ML-r2SCAN meta-GGA predicts that TiNiSi (No. 46) has a transverse speed of sound of 4.3 km/s.
ML-r2SCAN meta-GGA predicts that HoMgSb (No. 189) has a transverse speed of sound of 2.3 km/s.
ML-r2SCAN meta-GGA gives TiCoPd (C2/m) a transverse speed of sound of 2.7 km/s.
ML-r2SCAN meta-GGA gives ScZn₂Ag₈Au₉ (No. 216) a transverse speed of sound of 1.3 km/s.
ML-r2SCAN meta-GGA predicts that Fe2Co4ZnSi (R-3m) has a transverse speed of sound of 3.8 km/s.
ML-r2SCAN meta-GGA predicts that CoAgNi (No. 129) has a transverse speed of sound of 2.4 km/s.
ML-r2SCAN+U predicts that Mn₃Cr₂B(VO₄)₆ (No. 1) has a transverse speed of sound of 3.6 km/s.
ML-r2SCAN+U predicts that Cr₅IO₃F₉ (No. 111) has a transverse speed of sound of 3.1 km/s.
ML-r2SCAN meta-GGA predicts that AuFeGe₂ (No. 63) has a transverse speed of sound of 2.0 km/s.
ML-r2SCAN+rVV10 predicts that Ba₃Mg₂SnAs₅ (No. 44) has a transverse speed of sound of 2.3 km/s.
ML-r2SCAN meta-GGA gives YMn₇FeCo₁₆Al₇ (No. 216) a transverse speed of sound of 3.8 km/s.
ML-r2SCAN meta-GGA predicts that YMg₃Ni (No. 11) has a transverse speed of sound of 2.5 km/s.